Crystal & Space group & Method & Result \\
\hline
K2O & Fm-3m & ML-DFT-r2SCAN & orientation-averaged linear expansion coefficient α(300 K) 27.1 ppm/K \\
KLi$_{4}$Ba$_{4}$(AsO$_{4}$)$_{4}$F & I$\bar{4}$ & ML-r2SCAN, quasi-harmonic to first order & r2SCAN-calculated average linear thermal expansivity at T = 300 K 17.0 ppm/K \\
Rh$_{4}$Pt$_{4}$Sb & Im$\bar{3}$ & ML-DFT-r2SCAN & orientation-averaged linear expansion coefficient α(300 K) 10.0 ppm/K \\
Li$_{4}$GdCuAt$_{5}$RhSe & P$\bar{1}$ & ML-r2SCAN, quasi-harmonic to first order & r2SCAN-calculated average linear thermal expansivity at T = 300 K 25.6 ppm/K \\
YRhLu$_{2}$O$_{6}$ & R3m & ML-r2SCAN, quasi-harmonic to first order & r2SCAN-calculated average linear thermal expansivity at T = 300 K 5.2 ppm/K \\
Sr$_{5}$ZrTi$_{4}$O$_{15}$ & R$\bar{3}$m & ML-r2SCAN, quasi-harmonic to first order & r2SCAN-calculated average linear thermal expansivity at T = 300 K 10.9 ppm/K \\
La$_{2}$Si$_{2}$TcC & P3m1 & ML-DFT-r2SCAN & orientation-averaged linear expansion coefficient α(300 K) 7.4 ppm/K \\
Na2Ba2O3 & P63/mmc & ML-DFT-r2SCAN & orientation-averaged linear expansion coefficient α(300 K) 18.5 ppm/K \\
SrAl$_{4}$O$_{7}$ & C2/c & ML-DFT-r2SCAN & orientation-averaged linear expansion coefficient α(300 K) 3.0 ppm/K \\
La$_{3}$Nd$_{3}$Sb$_{4}$S$_{4}$ & I4/mcm & ML-r2SCAN, quasi-harmonic to first order & r2SCAN-calculated average linear thermal expansivity at T = 300 K 12.2 ppm/K \\
Sr2MnZn2As2O2 & I4/mmm & ML-DFT-r2SCAN & orientation-averaged linear expansion coefficient α(300 K) 16.0 ppm/K \\
zincblende TlP & - & ML-r2SCAN, quasi-harmonic to first order & r2SCAN-calculated average linear thermal expansivity at T = 300 K 5.7 ppm/K \\
BaPt$_{2}$Zn & R$\bar{3}$m & ML-DFT-r2SCAN & orientation-averaged linear expansion coefficient α(300 K) 12.1 ppm/K \\
Mo3Al & Pm-3n & ML-DFT-r2SCAN & orientation-averaged linear expansion coefficient α(300 K) 5.6 ppm/K \\
TiS & P$\bar{6}$2m & ML-r2SCAN, quasi-harmonic to first order & r2SCAN-calculated average linear thermal expansivity at T = 300 K 8.8 ppm/K \\
Ni$_{3}$(PO$_{4}$)$_{2}$ & P2$_{1}$/c & ML-DFT-r2SCAN & orientation-averaged linear expansion coefficient α(300 K) 8.1 ppm/K \\
Sc$_{5}$C$_{3}$N & P6$_{3}$/mmc & ML-DFT-r2SCAN & orientation-averaged linear expansion coefficient α(300 K) 8.5 ppm/K \\
Cr2GaC & R3m & ML-DFT-r2SCAN & orientation-averaged linear expansion coefficient α(300 K) 9.4 ppm/K \\
Sm$_{5}$Al$_{3}$Ga$_{2}$Sb$_{10}$ & Pm & ML-r2SCAN, quasi-harmonic to first order & r2SCAN-calculated average linear thermal expansivity at T = 300 K 11.5 ppm/K \\
SrAl$_{2}$O$_{4}$ & P2$_{1}$/m & ML-DFT-r2SCAN & orientation-averaged linear expansion coefficient α(300 K) 7.7 ppm/K \\
C$_{34}$H$_{20}$ & C2 & ML-DFT-r2SCAN & orientation-averaged linear expansion coefficient α(300 K) 22.3 ppm/K \\
Al$_{7}$GaN$_{8}$ & Cm & ML-r2SCAN, quasi-harmonic to first order & r2SCAN-calculated average linear thermal expansivity at T = 300 K 3.1 ppm/K \\
LaCu$_{5}$Si$_{2}$ & P1 & ML-r2SCAN, quasi-harmonic to first order & r2SCAN-calculated average linear thermal expansivity at T = 300 K 14.2 ppm/K \\
Li$_{2}$LaBiTe & R$\bar{3}$m & ML-r2SCAN+rVV10 & orientation-averaged linear expansion coefficient α(300 K) 16.8 ppm/K \\
Tm$_{3}$NiPt$_{2}$ & P1 & ML-r2SCAN, quasi-harmonic to first order & r2SCAN-calculated average linear thermal expansivity at T = 300 K 10.6 ppm/K \\
Rb$_{3}$La$_{2}$AuS$_{4}$ & R$\bar{3}$m & ML-r2SCAN+rVV10 & orientation-averaged linear expansion coefficient α(300 K) 17.4 ppm/K \\
In$_{6}$Ge$_{3}$TeS$_{2}$ & P$\bar{1}$ & ML-r2SCAN+rVV10 & orientation-averaged linear expansion coefficient α(300 K) 7.9 ppm/K \\
YAl$_{3}$N$_{4}$ & Cm & ML-DFT-r2SCAN & orientation-averaged linear expansion coefficient α(300 K) 4.7 ppm/K \\
Li$_{2}$CuVO$_{4}$ & Imma & ML-r2SCAN+U & orientation-averaged linear expansion coefficient α(300 K) 19.9 ppm/K \\
Y$_{2}$PdSi & Amm2 & ML-r2SCAN, quasi-harmonic to first order & r2SCAN-calculated average linear thermal expansivity at T = 300 K 11.0 ppm/K \\
DySc$_{8}$Co$_{2}$Ni$_{6}$ & I$\bar{4}$m2 & ML-DFT-r2SCAN & orientation-averaged linear expansion coefficient α(300 K) 11.3 ppm/K \\
LaCu3S3 & P-31m & ML-r2SCAN, quasi-harmonic to first order & r2SCAN-calculated average linear thermal expansivity at T = 300 K 15.8 ppm/K \\